Machine-learning estimates, not calculations

tetragonal CuInSe₂(101)/rhombohedral Ba₂NF(0001) junction by ML-estimated r2SCAN+rVV10 → W_sep 0.74 J/m^2
D0a TaNi₃(010)/δ-NbN(100) junction by ML-estimated r2SCAN+rVV10 → W_sep 4.32 J/m^2
antifluorite Rh₂P(111)/rhombohedral Sr₂NI(0001) junction by ML-estimated r2SCAN+rVV10 (remark: this method failed a lab check: work of separation) → W_sep 0.43 J/m^2
hexagonal Nb₃Te₄(10-10)/HfO₂(010) (Pbca) junction by ML-estimated r2SCAN+rVV10 (remark: this method failed a lab check: work of separation) → W_sep 1.28 J/m^2
orthorhombic ZrPtGe(001)/cubic BaSnO₃(100) junction by ML-estimated r2SCAN+rVV10 (remark: this method failed a lab check: work of separation) → W_sep 2.15 J/m^2
rhombohedral AlF₃(01-12)/rhombohedral B(01-12) junction by ML-estimated r2SCAN+rVV10 → W_sep 1.91 J/m^2
TaSi₂(11−21) (C40 type)/Ce(111) interface by ML-estimated r2SCAN+rVV10 (remark: this method has passed no lab check, and failed one on pairs that react) → W_sep 3.06 J/m^2
I4/mcm Cr5B3(112) on Fm-3m YH2(111) by ML-estimated r2SCAN+rVV10 → W_sep 2.74 J/m^2
tetragonal CoSn₂(100)/tetragonal AgInS₂(110) junction by ML-estimated r2SCAN+rVV10 (remark: this method failed a lab check: work of separation) → W_sep 0.75 J/m^2
cubic SrPd₂(110)/CsCl-type TbZn(110) junction by ML-estimated r2SCAN+rVV10 → W_sep 2.65 J/m^2
cubic KCl(100)/rhombohedral KErTe₂(10-11) junction by ML-estimated r2SCAN+rVV10 → W_sep 0.23 J/m^2
pyrite-type PdAs₂(100)/orthorhombic MoP₂(010) junction by ML-estimated r2SCAN+rVV10 → W_sep 1.42 J/m^2